Surrogate-model predictions

Fm-3m Ir(111) on Pm-3n Nb3Ge(111) by ML-estimated r2SCAN+rVV10 -> work of separation 4.72 J/m²
P2/c InTaO4(010) on P-421m BaTe3(001) by ML-estimated r2SCAN+rVV10 -> work of separation 0.39 J/m²
Pm-3m ScPd3(110) on P21/m MoTe2(001) by ML-estimated r2SCAN+rVV10 -> work of separation 1.54 J/m²
film of SmRh (100) on Ir2P (111) by ML-estimated r2SCAN+rVV10 -> work of separation 4.18 J/m²
film of Er2O2Se (0001) on BaO (100) by ML-estimated r2SCAN+rVV10 -> work of separation 0.62 J/m²
film of CdTe (110) on Na2HgO2 (001) by ML-estimated r2SCAN+rVV10 -> work of separation 0.17 J/m²
film of ErMg (110) on BaWO4 (101) by ML-estimated r2SCAN+rVV10 (remark: this method failed a lab check: work of separation) -> work of separation 1 J/m²
film of Cu3Sn (021) on TaIr3 (100) by ML-estimated r2SCAN+rVV10 -> work of separation 3.78 J/m²